Learned estimates of DFT results for materials that may not exist (not simulated directly).

Crystal & Method & Unrelaxed work of separation [J/m²] \\
\hline
1L Bi$_{2}$Se$_{3}$/TiTe$_{2}$ & ML-r2SCAN+rVV10 & 0.3 \\
1L TiS$_{3}$/Cr(100) & ML-r2SCAN+rVV10 & 6.4 \\
1L Bi$_{2}$Te$_{3}$/ZrTe$_{2}$ & ML-r2SCAN+rVV10 & 0.3 \\
monolayer ZrS3 on Hf(0001) & ML-r2SCAN+rVV10 & 6.2 \\
1L h-BN/ZrSiSe & ML-r2SCAN+rVV10 & 0.3 \\
1L Bi$_{2}$Te$_{3}$/Pt(100) & ML-r2SCAN+rVV10 & 2.5 \\
1L PtTe$_{2}$/Ti$_{2}$CCl$_{2}$ & ML-r2SCAN+rVV10 & 0.2 \\
1L PdS$_{2}$/Au(111) & ML-r2SCAN+rVV10 & 0.7 \\
1L WSi$_{2}$N$_{4}$/Au(111) & ML-r2SCAN+rVV10 & 0.5 \\
1L ZrS$_{2}$/As(01-12) & ML-r2SCAN+rVV10 & 0.4 \\
1L MoSSe (S side down)/Ir(111) & ML-r2SCAN+rVV10 & 1.4 \\
1L WSSe (Se side down)/VN(100) & ML-r2SCAN+rVV10 & 0.5 \\
monolayer Bi2Te3 on Pd(111) & ML-r2SCAN+rVV10 & 1.9 \\
1L PtSe$_{2}$/CuZn(110) & ML-r2SCAN+rVV10 & 0.9 \\
1L WSe$_{2}$/Au(100) & ML-r2SCAN+rVV10 & 0.7 \\
monolayer HfSe2 on Zn(0001) & ML-r2SCAN+rVV10 & 0.5 \\
1L MoS$_{2}$/Zn(0001) & ML-r2SCAN+rVV10 & 0.5 \\
1L MoSSe (Se side down)/ZrSiS & ML-r2SCAN+rVV10 & 0.3 \\
1L ZrS$_{3}$/Rh(110) & ML-r2SCAN+rVV10 & 3.5 \\
monolayer SnO on Au(110) & ML-r2SCAN+rVV10 & 1.2 \\
1L HfSe$_{2}$/Cd(0001) & ML-r2SCAN+rVV10 & 0.5 \\
1L phosphorene/Bi(01-12) & ML-r2SCAN+rVV10 & 0.4 \\
1L MoTe$_{2}$/Sc(0001) & ML-r2SCAN+rVV10 & 1.6 \\
1L MoSi$_{2}$N$_{4}$/Ti$_{3}$C$_{2}$Cl$_{2}$ & ML-r2SCAN+rVV10 & 0.3 \\
1L α-In$_{2}$Se$_{3}$ (tetrahedral In down)/Zn(0001) & ML-r2SCAN+rVV10 & 0.3 \\
monolayer PtS2 on Cu(110) & ML-r2SCAN+rVV10 & 1.4 \\
monolayer SnS2 on NbSe2 & ML-r2SCAN+rVV10 & 0.2 \\
1L GaSe/Y(10-10) & ML-r2SCAN+rVV10 & 5.5 \\
monolayer InSe on In(101) & ML-r2SCAN+rVV10 & 0.4 \\
monolayer ZrNCl on NiSi2(110) & ML-r2SCAN+rVV10 & 0.3 \\
monolayer h-BN on TiTe2 & ML-r2SCAN+rVV10 & 0.3 \\
1L ZrNCl/Ni(100) & ML-r2SCAN+rVV10 & 0.5 \\